Estimated by a model fitted to DFT

- baddeleyite-type HfO2, In atom occupying a Hf site next to P replacing an O atom: ML-HSE06 (remark: shallow levels aren't counted) ε(+4/+2) above the valence band maximum 2.17 eV
- α-Al2O3, complex of C at an O site and a Cu atom at an interstitial site: ML-predicted HSE06 fixed-charge binding energy (q = -3) 0.75 eV
- Hf0.5Zr0.5O2 in hafnia's polar orthorhombic form, with Hf and Zr in alternate (001) planes, P in place of one O atom beside a N atom occupying an O site: estimated HSE06 binding energy with pair and constituents neutral 2.19 eV
- litharge-type SnO, first-neighbour pair formed by Y at a site normally held by Sn and Nb on the Sn sublattice: surrogate HSE06 charge-conserving binding energy for Nb_Sn(+1) + Y_Sn(+1) → Nb_Sn–Y_Sn(+2) -0.16 eV
- 3C-silicon carbide, interstitial vanadium diffusion, neutral: estimated r2SCAN migration barrier 2.38 eV
- germanium, one Bi atom in place of a host Ge atom immediately neighbouring an extra O atom between lattice sites: estimated HSE06 binding energy (positive if they attract) (Bi_Ge(+1) + O_i(0) → Bi_Ge–O_i(+1)) 0.01 eV
- hexagonal GaN, interstitial Ga in the first coordination shell of Na at an interstitial site: ML-predicted HSE06 (remark: shallow levels aren't counted) +4/+2 level, VBM-referenced 1.55 eV
- monoclinic ZrO2, C_i interstitial beside Mg substituting for Zr: ML-estimated HSE06 (remark: shallow levels aren't counted) transition level for +2/-1 relative to the VBM 3.35 eV
- hafnon (HfSiO4), Ga on Hf's site next to W on Si's site: ML-HSE06 pair binding energy for a Fermi level at the valence band's top 0.09 eV
- zinc-blende ZnTe, substitutional fluorine on the tellurium sublattice paired with substitutional magnesium on the zinc sublattice: ML-HSE06 binding energy (positive if they attract) (between neutral defects) 0.56 eV
- wurtzite BeO [P63mc], single P atom replacing O and a single B atom replacing Be side by side: estimated HSE06 binding energy (positive if they attract) (B_Be(+1) + P_O(+2) → B_Be–P_O(+3)) 0.48 eV
- BN, interstitial Ge atom in charge state +2, zinc-blende: ML-estimated HSE06 long-range migration barrier 2.62 eV
- Si2N2O [Cmc21], V_N-H_i complex: estimated HSE06 fixed-charge binding energy for v_N(+1) + H_i(+1) → v_N–H_i(+2) 0.3 eV
- ZB GaAs, Ga_As-Na_Ga pair: estimated HSE06 (remark: shallow levels aren't counted) ε(0/-1) above the valence band maximum 0.48 eV
- diamond, nearest-neighbour pair of the N_i defect and a single S atom replacing C: surrogate HSE06 neutral complex dissociation energy 3.67 eV
- hexagonal GeO2, complex of an Ag_Ge substitution and a K_i interstitial: ML-predicted HSE06 (remark: shallow levels aren't counted) transition level below conduction band (-1/-2) 2.68 eV
- beta-Si3N4, Cd substituting for Si next to the Si vacancy: ML-estimated HSE06 binding energy (positive if they attract) (Cd_Si(-2) + v_Si(-3) → Cd_Si–v_Si(-5)) -1.58 eV
- WC-type TaN, vacancy-mediated vanadium diffusion on the N sublattice: estimated r2SCAN meta-GGA migration barrier 4.62 eV
- fluorite CaF2, -2 state of vacancy-mediated Re_Ca (V_Ca partner): ML-r2SCAN diffusion barrier 2.56 eV
- InGaAs2 [P-4m2], Fe in interstitial configuration in the 0 charge state, ordered zinc-blende: ML-estimated r2SCAN migration barrier 0.41 eV
- bixbyite In2O3, Ga replacing an O atom next to Sn in place of one In atom: ML-predicted HSE06 binding energy (positive if they attract) (Ga_O(0) + Sn_In(+1) → Ga_O–Sn_In(+1)) 0.45 eV
- w-AlN, single Na interstitial paired with the Na interstitial at nearest-neighbour distance: surrogate HSE06 neutral complex dissociation energy 1.43 eV
- Ga2O3 [C2/m], Cu_Ga + V_Ga complex carrying total charge -4, β-phase: estimated r2SCAN migration barrier 1.83 eV
- zinc-blende ZnSe, B_Zn-H_i complex: estimated HSE06 complex binding energy for total charge 0 1.48 eV
- GaP, interstitially diffusing Pd carrying total charge +2, zinc-blende: ML-estimated r2SCAN migration barrier 0.82 eV
- rock-salt MgO, C_O-Te_O complex: estimated HSE06 binding energy of the complex formed via C_O(0) + Te_O(0) → C_O–Te_O(0) 1.49 eV
- quartz (SiO2) [P3221], Ba at a site normally held by Si in the first coordination shell of the Si vacancy: ML-predicted HSE06 (remark: shallow levels aren't counted) 0/-1 level, VBM-referenced 3 eV
- silicon, Al on Si's site next to Pd on Si's site: ML-estimated HSE06 binding energy (positive if they attract) (Al_Si(-1) + Pd_Si(0) → Al_Si–Pd_Si(-1)) 0.58 eV
- wurtzite ZnO, Y on Zn's site next to interstitial H: ML-estimated HSE06 complex binding energy, Y_Zn(+1) + H_i(+1) + 2 e⁻ → Y_Zn–H_i(0) -0.24 eV
- hexagonal La2O3 [P-3m1], N on the O sublattice in the first coordination shell of the Si_La substitutional defect: ML-predicted HSE06 (remark: shallow levels aren't counted) transition level above valence band (+6/+5) 1.12 eV
- bixbyite Y2O3, H interstitial beside B at an Y site: surrogate HSE06 (remark: shallow levels aren't counted) position of the +2/+1 level above the VBM 0.62 eV
- zircon, ZrSiO4, B_Zr-Na_Si pair: ML-estimated HSE06 (remark: shallow levels aren't counted) +1/0 thermodynamic level below the CBM 5.72 eV